Approximate values: calculated results with some random noise added.

For the vacancy-phosphorus pair (VIn–PIn) in zinc blende indium(III) phosphide (remark: P_In–v_In can rearrange into a lower defect), we find the approximate r2SCAN lowest energy found relative to the nearest pair (charge -1, 5.91 Å apart) to be 0.47 eV.
With approximate r2SCAN, the lowest energy found relative to the nearest pair (charge -2, 4.65 Å apart) for the lanthanum-boron pair (LaHf–BSi) in zircon-type hafnium orthosilicate is about 0.03 eV.
We consider the lanthanum-fluorine pair (LaHf–FO) in m-hafnia, for which the approximate r2SCAN lowest energy found relative to the nearest pair (charge 0, 4.28 Å apart) is 0.6 eV.
The lowest energy found relative to the nearest pair (charge +1, 2.95 Å apart) for the germanium-arsenic pair (GeC–AsC) in cubic diamond (carbon), according to approximate r2SCAN, is -2.50 eV.
In the case of B on Si's site next to N on Si's site in diamond cubic Si (Fd-3m), the lowest energy found relative to the nearest pair (charge 0, 3.85 Å apart) from approximate r2SCAN is about 0.1 eV.
The value we adopt for the approximate r2SCAN lowest energy found relative to the nearest pair (charge -1, 4.27 Å apart) of the tantalum-carbon pair (TaZr–CO) in monoclinic zirconium dioxide (P21/c, #14) is about 0.79 eV.
Going by approximate r2SCAN, the lowest energy found relative to the nearest pair (charge +2, 5.67 Å apart) for the tellurium-tellurium pair (TeAs–TeAs) in zinc blende gallium(III) arsenide (F-43m, #216) should be about -0.17 eV.
The approximate r2SCAN number for the lowest energy found relative to the nearest pair (charge -1, 4.52 Å apart) of the indium-germanium pair (InSi–GeSi) in diamond cubic silicon is 0.13 eV.
With exchange and correlation described by approximate r2SCAN, the lowest energy found relative to the nearest pair (charge -2, 4.56 Å apart) for the vacancy-magnesium pair (VZn–MgZn) in wurtzite zinc(II) oxide (P63mc, #186) is about -0.02 eV.
At the approximate r2SCAN level, the lowest energy found relative to the nearest pair (charge 0, 4.72 Å apart) for the fluorine-calcium pair (FO–CaY) in bixbyite yttria is 0.04 eV.
Approximate r2SCAN predicts the lowest energy found relative to the nearest pair (charge -2, 5.08 Å apart) for the titanium-selenium pair (TiMo–SeS) in molybdenite (molybdenum disulphide) (P63/mmc, #194) to be about 0.00 eV.
Evaluating the lowest energy found relative to the nearest pair (charge +2, 4.49 Å apart) for the silicon-fluorine pair (SiGa–FO) in monoclinic gallium(III) oxide with approximate r2SCAN gives about -0.36 eV.
For the tin-germanium pair (SnSi–GeSi) in diamond cubic silicon, the lowest energy found relative to the nearest pair (charge 0, 3.85 Å apart) at the approximate r2SCAN level of theory is -0.1 eV.
[approximate r2SCAN] The lowest energy found relative to the nearest pair (charge 0, 4.67 Å apart) for the indium-fluorine pair (InSn–FO) in rutile stannic oxide (P42/mnm, #136) is about 0.28 eV.
We report the approximate r2SCAN lowest energy found relative to the nearest pair (charge +2, 3.34 Å apart) for the phosphorus-fluorine pair (PSi–FO) in sinoite (disilicon dinitride oxide) as about -0.7 eV.
The approximate r2SCAN result for the lowest energy found relative to the nearest pair (charge 0, 3.74 Å apart) of the boron-arsenic pair (BGa–AsN) in wurtzite gallium(III) nitride is 0.81 eV.
